Machine-learning estimates, not calculations

crystalline InGaZnO4, with Ga and Zn ordered in rows, Na_Ga substitution paired with W substituting for In
functional: ML-HSE06
binding energy (positive if they attract) (between neutral defects): 5.27 eV